Surrogate-model predictions for materials that may not exist.

crystal & space group & system & theory & remark & result \\
\hline
ThP(100)/hexagonal BN(0001) interface & - & - & ML-r²SCAN+rVV10 with HSE06 band edges & this method failed a lab check & barrier height Φ$_{Bn}$ 1.24 eV \\
C8H11ClCoN3O5P & C2/m & at 300 K & ML-r2SCAN & - & isotopically pure lattice thermal conductivity 1.70 W/m·K \\
NiPdSi(100) & Pnma, orthorhombic & - & an ML model of the study of adsorption in HSE06 (starting from r²SCAN's structures) & - & H adsorption energy (HSE06) -0.23 eV \\
Li$_{2}$ZnBr$_{4}$ (lithium tetrabromozincate) & I-42m, tetragonal & - & ML-r2SCAN & - & electronic dielectric permittivity ε$_{el}$ (r2SCAN meta-GGA) 2.90 \\
Al$_{2}$CCl$_{2}$ & P-3m1, trigonal & - & ML-r²SCAN and r²SCAN+rVV10 & - & clamped-ion dielectric permittivity ε(∞) 4.19 \\
Nb$_{3}$GaMg$_{8}$ & Immm, orthorhombic & - & ML-PBEsol & - & bulk modulus 69 GPa \\
HgF$_{2}$(110) on Zn$_{2}$V$_{2}$O$_{7}$(021) & - & - & ML-r²SCAN+rVV10 with HSE06 band edges & - & ΔE$_{v}$ (film relative to the substrate) -0.77 eV \\
film of TaB$_{2}$(10-12) on tetragonal HfO$_{2}$(001) & - & - & ML-r²SCAN+rVV10 & this method failed a lab check & work per unit area to separate the interface into two free surfaces 2.18 J m-2 \\